Estimated by a model fitted to DFT

We ran ML-HSE06 on an extra, interstitial H atom beside Be substituting for Zn in B4 ZnO and found that its complex binding energy with E_F at mid-gap is 0.42 eV.
We ran estimated HSE06 on W on Hf's site next to Y on Hf's site in polar orthorhombic HfO2 and found that its energy released by the reaction W_Hf(-6) + Y_Hf(-1) → W_Hf–Y_Hf(-7) is -0.53 eV.
When the first-neighbour pair formed by one Zr atom in place of a host Si atom and an interstitial Cr atom in alpha-quartz SiO2 (space group P3221) is calculated with estimated HSE06, the binding energy (Fermi level at the conduction band's bottom) is 0.72 eV.
When Fe at a site normally held by Al paired with Zn at a site normally held by Al at nearest-neighbour distance in corundum (Al2O3) is calculated with ML-HSE06, the energy gain upon Fe_Al(+1) + Zn_Al(0) → Fe_Al–Zn_Al(+1) is 0.63 eV.
We ran surrogate HSE06 on the 1NN complex of the Zr monovacancy with Sr occupying one Zr site in monoclinic ZrO2 (space group P21/c) and found that its binding energy at E_F = the conduction band's bottom is -0.84 eV.
When a Si_O substitution paired with an extra, interstitial Na atom in bixbyite In2O3 (space group Ia-3) is calculated with ML-estimated HSE06, the Fermi-level-dependent binding energy at the conduction band's bottom is 0.55 eV.
When Zn on the Ga sublattice paired with an extra F atom between lattice sites at nearest-neighbour distance in In0.5Ga0.5As, with In and Ga in alternate (001) planes (the real alloy is mostly random) is calculated with estimated HSE06, the binding energy with pair and constituents neutral is 0.58 eV.
We ran ML-estimated HSE06 on Zr on the Al sublattice with As substituting for N as its nearest neighbour in wurtzite AlN and found that its binding energy (positive if they attract) (between neutral defects) is 0.41 eV.
We ran estimated HSE06 on a V_P vacancy paired with a beryllium atom at an interstitial site in cubic InP (space group F-43m) and found that its pair binding energy (v_P(-1) + Be_i(+2) → v_P–Be_i(+1)) is 1.68 eV.
When the nearest-neighbour configuration of an extra K atom between lattice sites and the Si monovacancy in 4H-SiC is calculated with surrogate HSE06, the binding energy of the pair in charge state -2 is 3.38 eV.
When Mo occupying one Ga site and S substituting for O side by side in β-Ga2O3 is calculated with surrogate HSE06, the complex binding energy, Mo_Ga(+3) + S_O(+2) → Mo_Ga–S_O(+5) is -1.44 eV.
We ran surrogate HSE06 on a complex of substitutional nitrogen on the oxygen sublattice and substitutional tungsten on the silicon sublattice in sinoite (Si2N2O) and found that its binding energy (positive if they attract) (N_O(-1) + W_Si(-1) → N_O–W_Si(-2)) is -0.49 eV.
When In substituting for Si and the Mg_Si substitutional defect side by side in silicon is calculated with surrogate HSE06, the neutral complex dissociation energy is 1.65 eV.
We ran estimated HSE06 on a single Ag atom replacing C and an empty C lattice site side by side in diamond and found that its binding energy for Ag_C(0) + v_C(0) → Ag_C–v_C(0) is 9.26 eV.
When the nearest-neighbour pair of substitutional F on the N site and the F-on-N substitution in cubic BN is calculated with ML-HSE06, the binding energy (positive if they attract) (F_N(0) + F_N(+1) → F_N–F_N(+1)) is 1.52 eV.
When the nearest-neighbour pair of the Li interstitial and substitutional Ca on the Ga site in zinc-blende GaAs (space group F-43m) is calculated with ML-HSE06, the equilibrium binding energy at the conduction band's bottom is 0.43 eV.
We ran surrogate HSE06 on the Fe_i defect as a nearest neighbour of Mg at a site normally held by Zr in HfZrO4 (space group Pc) (an ordered alloy) and found that its fixed-charge binding energy (q = -4) is -0.14 eV.
When Ag on Mo's site next to interstitial Cu in bulk 2H-MoS2 is calculated with surrogate HSE06, the energy lowering upon pairing, Ag_Mo(-2) + Cu_i(0) → Ag_Mo–Cu_i(-2) is 1.36 eV.
We ran ML-HSE06 on Al at a site normally held by Ga directly beside one Re atom in place of a host Ga atom in wurtzite GaN (space group P63mc) and found that its binding energy of the pair in charge state +2 is -0.04 eV.
We ran ML-HSE06 on a complex of Si at a Ti site and Zn at a Ti site in anatase TiO2 and found that its binding energy (positive if they attract) (Si_Ti(0) + Zn_Ti(0) → Si_Ti–Zn_Ti(0)) is 0.51 eV.